Rough figures, taken from calculations and perturbed at random

approximate HSE06 predicts that a single Mg atom replacing Al as a nearest neighbour of Si at a site normally held by Al in α-Al2O3 (R-3c) (remark: some electrons of Mg_Al–Si_Al(-4) may be the host's own) has a ε(-2/-4) measured down from the conduction band edge of 0.05 eV.